Machine-learning estimates, not calculations

ML-estimated r2SCAN+rVV10 run on Pm-3m TiIr3(110) on P6/mmm YSi2(11-20) finished: work of separation = 4.23 J/m²
ML-estimated r2SCAN+rVV10 run on Pnma NiGe(001) on P4/nmm Ba2OTe(001) (remark: this method failed a lab check: work of separation) finished: work of separation = 0.61 J/m²
ML-estimated r2SCAN+rVV10 run on Pm-3m MgAu(110) on P-4m2 InGaAs2(112) [zincblende (110)] (remark: this method failed a lab check: work of separation) finished: work of separation = 1.23 J/m²
ML-estimated r2SCAN+rVV10 run on I4/m CsAgO(110) on C2/c BiO2(100) finished: work of separation = 0.71 J/m²
ML-estimated r2SCAN+rVV10 run on Pm-3n Nb3Pt(100) on Pnma SrRuO3(010) finished: work of separation = 4.36 J/m²
ML-estimated r2SCAN+rVV10 run on C2/m Ni3Sn4(100) on Fm-3m Ac(111) finished: work of separation = 2.69 J/m²
ML-estimated r2SCAN+rVV10 run on P4/mbm Mo3B2(110) on I4/mmm MoSi2(101) finished: work of separation = 5.25 J/m²
ML-estimated r2SCAN+rVV10 run on Pnnm Ti2Se(100) on P4/mmm NbIr(100) finished: work of separation = 4.26 J/m²